Machine-learning estimates, not calculations

Interstitial Ge (Ge_i) diffusion in tetragonal O2Zr (No. 137) (tetragonal, q = +2) was studied in ML-estimated DFT-r2SCAN, where its migration barrier equals 1.95 eV. La on Zn's site next to N on O's site in InGaZnO4 (P2/m) (an ordered alloy) was studied in surrogate DFT-HSE06, where its binding energy (positive if they attract) (La_Zn(+1) + N_O(-1) → La_Zn–N_O(0)) equals 0.53 eV. Within surrogate DFT-HSE06, the (Ta_Hf + W_Hf) complex in orthorhombic HfO2 (No. 29) (remark: shallow levels aren't counted) is found to have a transition level below conduction band (-1/-3) of 1.03 eV. Within ML-estimated DFT-HSE06, the (Be_B + F_i) complex in c-BN (remark: shallow levels aren't counted) is found to have a transition level above valence band (0/-1) of 2.23 eV. The (Se_O + Co_i) complex in fluorite CeO2 was studied in surrogate DFT-HSE06 (remark: shallow levels aren't counted), where its transition level above valence band (+8/+7) equals 0.09 eV. He migration by the interstitial mechanism in InGaAs2 (P-4m2) (ordered zinc-blende, charge +2) was studied in ML-estimated DFT-HSE06, where its migration barrier equals 0.77 eV. Within ML-DFT-HSE06, the (Al_Sc + W_Sc) complex in bixbyite O3Sc2 is found to have a binding energy (positive if they attract) (Al_Sc(-1) + W_Sc(-2) → Al_Sc–W_Sc(-3)) of 0.25 eV. The (Al_Ge + W_Ge) complex in α-quartz GeO2 (No. 152) was studied in ML-estimated DFT-HSE06 (remark: shallow levels aren't counted), where its transition level above valence band (+2/+1) equals 0.13 eV. Interstitial Ni (Ni_i) diffusion in cubic CSi (No. 216) (3C, q = +1) was studied in surrogate DFT-r2SCAN, where its migration barrier equals 1.88 eV. Within surrogate DFT-HSE06, the (Mo_Zn + Zr_Zn) complex in zinc-blende SeZn is found to have a binding energy (positive if they attract) (Mo_Zn(0) + Zr_Zn(+1) → Mo_Zn–Zr_Zn(+1)) of 0.51 eV. Within ML-DFT-HSE06, the (In_Al + Sc_Al) complex in wurtzite AlN (No. 186) is found to have a binding energy (positive if they attract) (In_Al(0) + Sc_Al(0) → In_Al–Sc_Al(0)) of -0.04 eV. Within ML-estimated DFT-HSE06, the (Be_Si + Cu_Si) complex in alpha-quartz O2Si (No. 154) (remark: shallow levels aren't counted) is found to have a transition level above valence band (-4/-5) of 6.07 eV.